Estimated by a model fitted to DFT

With surrogate r²SCAN+rVV10, we obtain for orthorhombic Pd₃Te₂(010) on top of fcc Ni(100) an ideal work of separation (W_sep) of 2.85 J/m2.
With surrogate r²SCAN+rVV10, we obtain for orthorhombic NiGe(011) on top of rock-salt TbAs(100) an ideal work of separation (W_sep) of 1.34 J/m2.
With surrogate r²SCAN+rVV10, we obtain for CuZn(110) on Al-ended Ti3AlC2(0001) (312 MAX structure) (remark: this method has passed no lab check, and failed one on pairs that react) a separation work of 2.63 J/m2.
Calculations on cubic Ge(100) on top of cubic CdS(100) with surrogate r²SCAN+rVV10 yield an ideal work of separation (W_sep) of 1.49 J/m2.
With surrogate r²SCAN+rVV10, we obtain for cubic CoSi₂(110) on top of MAX-phase Ti₂GaN(101̄0) an ideal work of separation (W_sep) of 2.16 J/m2.
Calculations on Fm-3m Au(110) on I4/mcm BaTe2(112) with surrogate r²SCAN+rVV10 (remark: this method failed a lab check: work of separation) yield an ideal work of separation (W_sep) of 1.28 J/m2.
With surrogate r²SCAN+rVV10, we obtain for Pm-3m LuPd(100) on I4/m Ti5Se4(110) an ideal work of separation (W_sep) of 2.07 J/m2.
With surrogate r²SCAN+rVV10, we obtain for Fm-3m SrCl2(111) on P-4m2 AlInAs2(100) [zincblende (110)] an ideal work of separation (W_sep) of 0.41 J/m2.
With surrogate r²SCAN+rVV10, we obtain for P63/mmc Zn(10-10) on P-3m1 SrMg2N2(0001) (remark: this method failed a lab check: work of separation) an ideal work of separation (W_sep) of 1.08 J/m2.
Calculations on rock-salt KH(110) on top of perovskite CaSnO₃(001) with surrogate r²SCAN+rVV10 yield an ideal work of separation (W_sep) of 1.1 J/m2.
Calculations on P63/mmc SrAgP(10-10) on P-421m BaTe3(101) with surrogate r²SCAN+rVV10 yield an ideal work of separation (W_sep) of 0.87 J/m2.
Calculations on cubic Mo₃Ge(100) on top of hexagonal Re(0001) with surrogate r²SCAN+rVV10 yield an ideal work of separation (W_sep) of 4.61 J/m2.
With surrogate r²SCAN+rVV10, we obtain for the Pt(111)/VSi₂(112̄1) interface (remark: this method has passed no lab check, and failed one on pairs that react) a separation work of 4.64 J/m2.
With surrogate r²SCAN+rVV10, we obtain for orthorhombic PtSi(101) on top of c-BN(110) (remark: this method failed a lab check: work of separation) an ideal work of separation (W_sep) of 0.98 J/m2.
Calculations on cubic Sc₃InN(100) on top of cubic SrPd₂(100) with surrogate r²SCAN+rVV10 yield an ideal work of separation (W_sep) of 2.56 J/m2.
Calculations on cubic PrB₆(111) on top of orthorhombic TlAgTe(101) with surrogate r²SCAN+rVV10 (remark: this method failed a lab check: work of separation) yield an ideal work of separation (W_sep) of 0.66 J/m2.
With surrogate r²SCAN+rVV10, we obtain for cubic CoAl(110) on top of cubic Ag₃PO₄(110) (remark: this method failed a lab check: work of separation) an ideal work of separation (W_sep) of 2.14 J/m2.
With surrogate r²SCAN+rVV10, we obtain for InSe(0001) (P6₃/mmc) on top of trigonal BiPO₄(0001) an ideal work of separation (W_sep) of 0.27 J/m2.
With surrogate r²SCAN+rVV10, we obtain for tetragonal ZrO₂(101) on top of tetragonal HgCdTe₂(100) [zincblende (110)] an ideal work of separation (W_sep) of 0.47 J/m2.
Calculations on Fm-3m ScSb(100) on P6/mmm YCo5(0001) with surrogate r²SCAN+rVV10 yield an ideal work of separation (W_sep) of 2.58 J/m2.
With surrogate r²SCAN+rVV10, we obtain for cubic LaPt₂(111) on top of cubic V₃Si(111) an ideal work of separation (W_sep) of 3.08 J/m2.
With surrogate r²SCAN+rVV10, we obtain for the Ru(0001)/YPO₄(100) interface (remark: this method failed a lab check: a work of adhesion's change between two substrates) a separation work of 0.94 J/m2.
With surrogate r²SCAN+rVV10, we obtain for tetragonal TiGa₃(001) on top of rhombohedral GeTe(112̄0) (remark: this method failed a lab check: work of separation) an ideal work of separation (W_sep) of 1.31 J/m2.
Calculations on orthorhombic Au₂O₃(110) on top of hexagonal WSe₂(0001) with surrogate r²SCAN+rVV10 yield an ideal work of separation (W_sep) of 0.77 J/m2.
Calculations on cubic Ni₃Ge(100) on top of B2 TbMg(100) with surrogate r²SCAN+rVV10 yield an ideal work of separation (W_sep) of 4.03 J/m2.
Calculations on the La(001)/Al-terminated V₂AlC(0001) interface with surrogate r²SCAN+rVV10 (remark: this method has passed no lab check, and failed one on pairs that react) yield a separation work of 2.24 J/m2.
With surrogate r²SCAN+rVV10, we obtain for orthorhombic BaPdS₂(010) on top of wurtz-stannite AgCd₂GaS₄(110) an ideal work of separation (W_sep) of 0.55 J/m2.
With surrogate r²SCAN+rVV10, we obtain for Cmmm Nb5B6(010) on P6/mmm TiB2(10-11) an ideal work of separation (W_sep) of 4.25 J/m2.
With surrogate r²SCAN+rVV10, we obtain for hexagonal SrIn₂P₂(0001) on top of rhombohedral MoS₂(0001) an ideal work of separation (W_sep) of 0.58 J/m2.
With surrogate r²SCAN+rVV10, we obtain for monoclinic Nb₂Se₃(101̄) on top of tetragonal InGaP₂(100) [zincblende (110)] (remark: this method failed a lab check: work of separation) an ideal work of separation (W_sep) of 0.41 J/m2.
Calculations on orthorhombic PtGe(001) on top of tetragonal AlGaAs₂(100) [zincblende (110)] with surrogate r²SCAN+rVV10 (remark: this method failed a lab check: work of separation) yield an ideal work of separation (W_sep) of 1.27 J/m2.
With surrogate r²SCAN+rVV10, we obtain for P63/mmc Ti2AlN(0001) on I4/mmm Pt2Si(112) an ideal work of separation (W_sep) of 4.66 J/m2.